ML-r2SCAN with HSE06 band edges gives the RhGa/GaN(000-1) contact (remark: this method failed a lab check) an electron barrier of 1.37 eV.
ML-r2SCAN with HSE06 band edges gives VB on Si(111), with segregated Er (remark: this method failed a lab check; 4f levels left out) an electron barrier of 0.34 eV.